## Ra₃Zr₂O₇ (I4/mmm), Ra-on-Zr antisite defect (RaZr), growth conditions giving the lowest defect formation energy
ML-r²SCAN with HSE06 band edges results
remark: further charges may be stable
formation energy with the Fermi level at midgap: 3.09 eV